| Crystal | Symmetry | Theory | Electronic permittivity |
|---|---|---|---|
| CoGa6Cd3Si6P15 | Cm, no. 8 | ML-HSE06 | 10.7 |
| SrAcAlTiO6 | P4/nmm | ML-PBE0 | 4.34 |